According to ML-r²SCAN on a learned potential's paths, La migration by the vacancy mechanism in La2IrPtCo6 (space group Fm-3m) (path: the easiest) has a migration energy ΔE_m of 1.38 eV. At the ML-HSE06 level, Cs12Na2AgF15 (space group R-3m) shows a predicted VBM–CBM gap of 5.06 eV. At the ML-r²SCAN+rVV10 level, the AcGaI bilayer (remark: this method failed a lab check) shows a work of separation of 0.229 J/m². At the ML-r2SCAN level, the (101) La3CBi surface (space group Cmmm) shows a work function φ of 2.64 eV. According to ML-r2SCAN, Cu4In3GaS8 (space group P1) has an effective mass of electrons of 0.127 m₀. According to ML-r²SCAN+rVV10, YAs2 (space group P2_1/c) (remark: without LO-TO splitting) has a highest phonon wavenumber at q = 0 (without LO–TO splitting) of 247 cm^-1. According to ML-r²SCAN+rVV10, non-crystalline strontium silicon titanium oxynitride (Sr0.54Si0.39Ti0.07O0.685N0.517) (remark: a learned potential made the glass) has a ΔE_f of -2.37 eV/atom. According to ML-r2SCAN, CaPdO2 (space group C2/m) has an effective mass of electrons of 0.87 m₀. According to ML-r²SCAN+rVV10 with HSE06 band edges, a rutile RuO2(100) contact to cubic CaO(100), lattice match 2 (remark: this method failed a lab check) has an n-type barrier height of 4.56 eV. At the ML model of the study of adsorption in HSE06+D4 (starting from r²SCAN's structures) level, the (10-10) Mg5Pd surface (space group P-6m2) shows a ΔE_ads of H (HSE06-D4) of -0.34 eV. At the ML-r²SCAN+rVV10 level, non-crystalline Si0.73Y0.17K0.1Ox (remark: a learned potential made the glass) shows a ΔE_f of -3.10 eV/atom. According to ML-r²SCAN, quasi-harmonic to first order, La2Au (space group Pnma) has a r²SCAN orientation-averaged coefficient of linear thermal expansion at 300 K of 11.5 ×10⁻⁶ K⁻¹.